Task: estimate the ML-r²SCAN+rVV10 with HSE06 band edges result for the V5Si3(100) (I4/mcm)/SrMg2As2(10-11) (P-3m1) interface (remark: this method failed a lab check).
Answer: n-type Schottky barrier 0.44 eV

Task: estimate the ML-r²SCAN result for crystalline Pt3Hf on amorphous HfO2 (remark: a learned potential made the glass).
Answer: unrelaxed interfacial separation energy per unit area 3.10 J/m^2

Q: What does ML-r²SCAN give for the Ga_Sr–Sr_Ga double antisite in Ga2 O9 Sr1 Ta2 (Cmc21) (charge: 0)?
A: The energy cost of swapping two nearby atoms is 3.69 eV.

Task: estimate the ML-r²SCAN+rVV10 result for FeCo(110) (Pm-3m) with an Al(111) (Fm-3m) overlayer (remark: this method failed a lab check).
Answer: work of separation W_sep 3.71 J/m^2

Task: estimate the ML-HSE06 result for the (10-11) surface of Nd2(ZrN2)3 (R-3c) (from the bulk band edges) (remark: 4f levels left out).
Answer: ionization energy 4.17 eV

Task: estimate the ML-HSE06 result for Na5Al4GeBO12 (P21).
Answer: high-frequency dielectric constant 2.43

Q: What does ML-r²SCAN+rVV10 give for Ag2 Ca1 S4 Si1 (R3)?
A: The ΔE_f is -0.93 eV/atom.

Task: estimate the ML-r²SCAN+rVV10 result for B2 O5 Si1 (C2221) (remark: without LO-TO splitting).
Answer: highest optical phonon frequency at Γ 1456 cm-1

Q: What does ML-r²SCAN give for amorphous SiO2/HfO2 with a mixed-oxide dipole layer (50% Po, 50% Mo) (remark: a learned potential made the glass; this method failed a lab check; the HfO2 is largely crystalline)?
A: The threshold voltage shift is -0.810 V.

Q: What does ML-DD-RSH-CAM give for Li on Sr's site in SrSn(PO4)2 (C2/c) (remark: further charges may be stable)?
A: The ε(0/-) − E_v is 2.58 eV.

Q: What does ML-r²SCAN give for Bi1 Mg3 Rh1 (Pmma)?
A: The predicted VBM–CBM gap is 0.00 eV.

Q: What does ML-r²SCAN give for Fe2 Se2 Y7 (Imm2)?
A: The Drude plasma frequency is 1.20 eV.

Task: estimate the ML-r²SCAN+rVV10 result for Pd(111) (Fm-3m) with a HgCdO2(100) (C2/m) overlayer (remark: this method failed a lab check).
Answer: work of separation W_sep 1.66 J/m^2

Task: estimate the ML-r²SCAN with HSE06 band edges result for a VZn3/ZnO(0001) Schottky junction (remark: this method failed a lab check).
Answer: n-type Schottky barrier -0.32 eV

Q: What does ML-r²SCAN give for a HfRh3/6H-SiC(0001) Schottky junction?
A: The interface energy E_int is 0.90 J/m^2.

Task: estimate the ML-r²SCAN result for Mg3Al2Zn2Ga4Hg3 (P-3m1).
Answer: Drude plasma frequency 6.74 eV